ML-r2SCAN+rVV10 with HSE06 band edges gives Ni (111)/rock salt-structured NaCl (001) an electron barrier of 2.73 eV.